Output of a DFT surrogate (not first-principles results).

R-3m LiPb(11-20) on Fm-3m TaN(100) by ML-r2SCAN+rVV10 (remark: this method failed a lab check) -> work of separation 1.20 J/m²